Calculated results with some random noise added

compound & symmetry & system & method & remark & result \\
\hline
diamond cubic Si & Fd$\bar{3}$m, #227 & selenium-bismuth pair (Se$_{Si}$–Bi$_{Si}$) & approximate HSE06 hybrid DFT & - & binding energy (positive if they attract) (between neutral defects) 0.71 eV \\
ferroelectric orthorhombic HfO$_2$ & - & vacancy-titanium pair (Vac$_{Hf}$–Ti$_{Hf}$) & approximate HSE06 hybrid DFT & Ti_Hf–v_Hf(-4) may not be converged; Ti_Hf–v_Hf can rearrange into a lower defect & transition level below conduction band (-2/-4) 4.32 eV \\
A-type La$_2$O$_3$ & - & germanium-aluminum pair (Ge$_{La}$–Al$_{La}$) & approximate HSE06 hybrid DFT & - & binding energy (positive if they attract) (Fermi level at the host's own trapped hole's level) -0.8 eV \\
α-Al$_2$O$_3$ & R$\bar{3}$c, #167 & vacancy-silicon pair (Vac$_{O}$–Si$_{Al}$) & approximate HSE06 hybrid DFT & Si_Al–v_O can rearrange into a lower defect; some electrons of Si_Al(-2) may be the host's own & binding energy (positive if they attract) (Si_Al(-2) + v_O(0) → Si_Al–v_O(-2)) 2.97 eV \\
bixbyite In2O3 & Ia-3 & C on O's site next to Ga on In's site & approximate HSE06 hybrid DFT & - & transition level above valence band (+3/+2) 2.4 eV \\
tungstenite (WS$_2$) & P6$_3$/mmc, #194 & molybdenum-chlorine pair (Mo$_{W}$–Cl$_{S}$) & approximate HSE06 hybrid DFT & - & binding energy (positive if they attract) (Cl_S(0) + Mo_W(0) → Cl_S–Mo_W(0)) 0.21 eV \\
2H-AlN & - & vacancy-calcium pair (Vac$_{Al}$–Ca$_{Al}$) & approximate HSE06 hybrid DFT & Ca_Al–v_Al(+2) can rearrange into a lower defect; the host may rearrange around Ca_Al–v_Al(+2); Ca_Al–v_Al can rearrange into a lower defect; v_Al can rearrange into a lower defect & binding energy (positive if they attract) (Fermi level at the valence band's top) 1.95 eV \\
SiC & F-43m & Mg migration by the interstitial mechanism, 3C, charge +2 & approximate r2SCAN meta-GGA & - & migration barrier (in all three dimensions) 2.82 eV \\